Surrogate-model predictions

According to ML-estimated HSE06, the As-Zn pair (As_Ga–Zn_Ga) in β-gallium oxide in C2/m has an E_bind ((As_Ga–Zn_Ga)²⁺ from As_Ga²⁺ + Zn_Ga⁰, energy cost of separating the pair) of 0.35 eV.
According to estimated HSE06, the vacancy-Cu pair (v_Hf–Cu_i) in m-hafnium oxide has an E_bind (Fermi level at the host's own trapped hole's level, energy cost of separating the pair) of 0.73 eV.
At the estimated HSE06 level, the C-Zr pair (C_Zn–Zr_Zn) in wurtzite zinc oxide in P63mc shows an E_bind (neutral defects, energy cost of separating the pair) of 1.11 eV.
At the ML-HSE06 level, the Ag-C pair (Ag_Si–C_i) in silicon-I (remark: shallow levels aren't counted) shows a charge-state transition level (0/-) referenced to the VBM of 0.63 eV.
At the surrogate HSE06 level, the Mg-Mn pair (Mg_Si–Mn_i) in 4H-silicon carbide in P63mc shows an E_bind ((Mg_Si–Mn_i)⁰ from Mg_Si⁻ + Mn_i⁺, energy cost of separating the pair) of 2.72 eV.
At the ML-HSE06 level, the Zn-Ni pair (Zn_Al–Ni_i) in α-alumina in R-3c shows an E_bind ((Zn_Al–Ni_i)³⁺ from Zn_Al⁰ + Ni_i³⁺, energy cost of separating the pair) of 0.8 eV.
According to surrogate HSE06, the P-vacancy pair (P_Zr–v_Zr) in monoclinic zirconia has an E_bind (neutral defects, energy cost of separating the pair) of 3.53 eV.
At the ML-HSE06 level, the Ga-O pair (Ga_La–O_i) in hexagonal lanthanum oxide in P-3m1 (remark: shallow levels aren't counted) shows a charge-state transition level (2+/0) referenced to the VBM of 0.96 eV.
According to estimated HSE06, the As-Ti pair (As_Ga–Ti_Ga) in zinc-blende gallium phosphide has an E_bind ((As_Ga–Ti_Ga)⁺ from As_Ga⁺ + Ti_Ga⁰, energy cost of separating the pair) of 0.29 eV.
At the ML-predicted HSE06 level, As on Ga's site next to Cd on Ga's site in wurtzite GaN in P63mc (remark: shallow levels aren't counted) shows a charge-state transition level (+/-) referenced to the VBM of 2.94 eV.
At the ML-estimated HSE06 level, the Cu-H pair (Cu_i–H_i) in diamond (carbon) (remark: shallow levels aren't counted) shows a charge-state transition level (+/0) referenced to the VBM of 1.55 eV.
At the ML-estimated HSE06 level, Re on Mo's site next to interstitial K in 2H-MoS2 in P63/mmc (remark: shallow levels aren't counted) shows a charge-state transition level (+/0) referenced to the VBM of 1.42 eV.
According to ML-predicted HSE06, the Ti-Y pair (Ti_Ga–Y_Ga) in zinc-blende gallium arsenide in F-43m (remark: shallow levels aren't counted) has a charge-state transition level (+/0) referenced to the VBM of 0.72 eV.
At the estimated HSE06 level, diffusion of Ca-site Nb via Ca vacancies in fluorite-type calcium fluoride (q=-2) shows a migration barrier of 2.63 eV.
At the ML-HSE06 level, the Al-Sn pair (Al_B–Sn_B) in c-boron nitride (remark: shallow levels aren't counted) shows a charge-state transition level (+/-) referenced to the VBM of 4.99 eV.
According to ML-estimated HSE06, the vacancy-Cu pair (v_O–Cu_i) in tetragonal zirconium silicate (ZrSiO4) in I41/amd has an E_bind (neutral defects, energy cost of separating the pair) of 1.97 eV.
At the ML-predicted HSE06 level, Sn on In's site next to interstitial Ni in bixbyite In2O3 in Ia-3 shows an E_bind (Fermi level at the host's own trapped hole's level, energy cost of separating the pair) of -0.85 eV.
According to estimated HSE06, the Ca-Na pair (Ca_Al–Na_i) in wurtzite aluminum nitride in P63mc has an E_bind ((Ca_Al–Na_i)⁰ from Ca_Al⁻ + Na_i⁺, energy cost of separating the pair) of 0.79 eV.
At the ML-HSE06 level, the N-Sn pair (N_P–Sn_In) in zinc-blende indium phosphide in F-43m shows an E_bind ((N_P–Sn_In)⁺ from N_P⁰ + Sn_In⁺, energy cost of separating the pair) of -0.08 eV.
According to ML-HSE06, the P-Sb pair (P_In–Sb_Zn) in monoclinic IGZO (InGaZnO4) in P2/m (an ordered alloy) (remark: shallow levels aren't counted) has a charge-state transition level (3+/+) referenced to the VBM of 2.48 eV.
According to ML-predicted r²SCAN, Ta hopping between interstitial positions in zinc-blende boron arsenide (q=+1) has a migration barrier of 2.6 eV.
At the ML-estimated HSE06 level, the Be-C pair (Be_Zn–C_S) in zinc-blende ZnS in F-43m shows an E_bind (neutral defects, energy cost of separating the pair) of 0.32 eV.
According to surrogate HSE06, Na on Si's site next to interstitial F in α-quartz SiO2 in P3221 (remark: shallow levels aren't counted) has a charge-state transition level (-/2-) referenced to the VBM of 3.08 eV.
At the ML-estimated HSE06 level, As on Si's site next to Cd on Ge's site in zinc-blende SiGe in F-43m (an ordered alloy) shows an E_bind (n-type limit, EF = Ec, energy cost of separating the pair) of 1.11 eV.
According to ML-HSE06, the Br-La pair (Br_O–La_Zr) in monoclinic ordered Hf0.5Zr0.5O2 in Pc (an ordered alloy) has an E_bind ((Br_O–La_Zr)²⁺ from Br_O³⁺ + La_Zr⁻, energy cost of separating the pair) of 0.84 eV.
According to surrogate HSE06, the As-Zr pair (As_Te–Zr_Cd) in zinc-blende cadmium telluride in F-43m has an E_bind (n-type limit, EF = Ec, energy cost of separating the pair) of 0.74 eV.
According to ML-estimated HSE06, the Be-Mn pair (Be_Si–Mn_i) in beta-silicon nitride in P63/m has an E_bind ((Be_Si–Mn_i)⁰ from Be_Si²⁻ + Mn_i²⁺, energy cost of separating the pair) of 3.74 eV.
According to ML-predicted HSE06, Co migration by the interstitial mechanism in LaAlO3 in R-3c (rhombohedral, charge +2) has a migration barrier of 2.16 eV.
At the ML-estimated HSE06 level, the C-Mn pair (C_O–Mn_i) in rutile tin dioxide in P42/mnm (remark: shallow levels aren't counted) shows a charge-state transition level (4+/3+) under the CBM of 1.67 eV.
According to ML-predicted HSE06, the Mg-Ta pair (Mg_Zn–Ta_Zn) in zinc-blende ZnSe in F-43m has an E_bind (p-type limit, EF = Ev, energy cost of separating the pair) of 0.11 eV.
At the estimated HSE06 level, Te migration by the vacancy mechanism in Y2O3 in Ia-3 (bixbyite, on O's site, paired with a vacancy of O, charge +2) shows a migration barrier of 2.44 eV.